* SrCuAg4Ga2 [R-3m]: ML-DFT-r2SCAN interband ε2 (1 eV) 31.1